# Neural-network predictions (not first-principles results)

ML-DFT (r2SCAN) run on RbNaBiF6 in P-31c finished: F_vib(200 K) = 9 meV atom⁻¹
ML-DFT (r2SCAN) run on BaTiSi3O9 in P-6c2 finished: F_vib(1000 K) = -157 meV atom⁻¹
ML-DFT (r2SCAN) run on La2YRhAl3Si2 in Amm2 finished: product of resistivity and electron mean free path along the least favourable axis = 38 ×10⁻¹⁶ Ω m²
ML-DFT (r2SCAN) run on NiOW6 in P4/mmm finished: volume-normalised absorption cross-section of a small spherical particle in water over 700–1350 nm = 3.6 μm²/μm³
ML-DFT (r2SCAN) run on ZnIn2Cu9Ag3 in P-4m2 finished: minimum plasma frequency = 6.9 eV
ML-r2SCAN+rVV10 run on K2Er3Mg2S3Br9 in P21 finished: ω_max = 371 cm-1
ML-DFT (r2SCAN) run on Co4CuC4 in I4/m finished: stiffness matrix element C33 = 439 GPa
ML-r2SCAN+rVV10 run on non-crystalline Zr0.56Al0.38Ti0.06O1.81 (remark: a learned potential made the glass) finished: average distance between bonded atoms = 2.03 Å
ML-r2SCAN+U run on MnInCrCl6 in P21/m finished: mean phonon frequency = 158 cm-1
ML-DFT (r2SCAN) run on V8InAg7Se2S21 in Cmcm, at T = 300 K finished: thermal diffusivity due to phonons = 0.6 mm²/s
ML-DFT (r2SCAN) run on manganese monoboride in I41/amd finished: stiffness matrix element C11 = 491 GPa
ML-DFT (r2SCAN) run on Ag2Ga2Sn in C2/m finished: −ε′/ε″ (633 nm) = 0.8
ML-r2SCAN+SOC run on C3H3F3NCsO3Se in Pnma finished: spin-splitting strength α in the conduction band = 0.000 eV Å
ML-DFT (r2SCAN) run on Zr4CN2 in Cmcm finished: product of resistivity and electron mean free path along the least favourable axis = 27 ×10⁻¹⁶ Ω m²
ML-r2SCAN+rVV10 run on BaAg2SnSe3S in P1 finished: phonon zero-point energy EZP = 23 meV atom⁻¹
ML-DFT (r2SCAN) run on Ba2Ga5Ge in Cmcm finished: volume-normalised absorption cross-section of a small spherical particle in water over 700–1350 nm = 4.5 μm²/μm³